Machine-learning estimates, not calculations

{"compound": "TiO(201̄) [C2/m] deposited on Tc(101̄1) [P6₃/mmc]", "method": "ML-estimated r²SCAN+rVV10", "ideal work of separation [J m-2]": 3.62}
{"compound": "Ba₂SnO₄(001) [I4/mmm] deposited on KTaO₃(110) [Pm3̄m]", "method": "ML-estimated r²SCAN+rVV10", "ideal work of separation [J m-2]": 0.49}
{"compound": "ThSe(100) [Fm3̄m] deposited on TbHg(100) [Pm3̄m]", "method": "ML-estimated r²SCAN+rVV10", "ideal work of separation [J m-2]": 1.69}
{"compound": "Pm-3m TiRe(110) on Fm-3m Co2MnGa(100)", "method": "ML-estimated r²SCAN+rVV10", "ideal work of separation [J m-2]": 5.27}
{"compound": "Nb₂C(201) [Pnma] deposited on NbO(100) [Pm3̄m]", "method": "ML-estimated r²SCAN+rVV10", "ideal work of separation [J m-2]": 4.73}
{"compound": "YMg(110) [Pm3̄m] deposited on Zr₃Si(100) [P4₂/n]", "method": "ML-estimated r²SCAN+rVV10", "ideal work of separation [J m-2]": 2.52}
{"compound": "Fm-3m NiSi2(110) on Fm-3m Au(111)", "method": "ML-estimated r²SCAN+rVV10", "ideal work of separation [J m-2]": 2.22}
{"compound": "Ta₄N₅(100) [I4/m] deposited on SrPd₅(101̄0) [P6/mmm]", "method": "ML-estimated r²SCAN+rVV10", "ideal work of separation [J m-2]": 2.95}
{"compound": "Ca(110) [Fm3̄m] deposited on TaMoN(001) [P4/nmm]", "method": "ML-estimated r²SCAN+rVV10", "ideal work of separation [J m-2]": 1.15}
{"compound": "AuSn(0001) [P6₃/mmc] deposited on HfSe₂(0001) [P3̄m1]", "method": "ML-estimated r²SCAN+rVV10", "remark": "this method failed a lab check: work of separation", "ideal work of separation [J m-2]": 0.55}
{"compound": "P63/mmc Zr(0001) on Pm-3m NbIr3(110)", "method": "ML-estimated r²SCAN+rVV10", "ideal work of separation [J m-2]": 5.73}
{"compound": "Ti₅Al₂C₃(0001) [R3̄m] deposited on NbBO₄(100) [I4₁/amd]", "method": "ML-estimated r²SCAN+rVV10", "remark": "this method failed a lab check: work of separation", "ideal work of separation [J m-2]": 3.63}